{"formula": "CaBi2O4", "sg": "R3m", "xc": "ML-DFT (r2SCAN)", "electron mass (in the ab plane) [m_e]": 0.54}
{"formula": "LaMg2Cu5Te2", "sg": "P6mm", "xc": "ML-DFT (r2SCAN)", "permittivity at 633 nm (ε1)": 4.2}
{"formula": "Zr2ZnIn2Pd3", "sg": "P63/mmc", "xc": "ML-DFT (r2SCAN)", "resistivity times mean free path along worst axis [×10⁻¹⁶ Ω m²]": 23.3}
{"formula": "SrSnAu2", "sg": "Cmmm", "xc": "ML-r2SCAN+rVV10", "interband ε2 (5 eV)": 5.23}
{"formula": "WTa3", "sg": "Cmmm", "xc": "ML-DFT (r2SCAN)", "Young's modulus [GPa]": 196}
{"formula": "Rb2Sn3I8", "sg": "C2/m", "xc": "ML-r2SCAN+rVV10", "predicted least direct gap with spin-orbit coupling [eV]": 2.34}
{"formula": "CsZnF3", "sg": "Pm-3m", "xc": "ML-DFT (r2SCAN)", "distance to the next valence band [eV]": 0.003}
{"formula": "tetragonal bismuth oxybromide (001)/hexagonal silver cobalt oxide (10-10)", "xc": "ML-r2SCAN+rVV10", "shortest distance across [Å]": 2.96}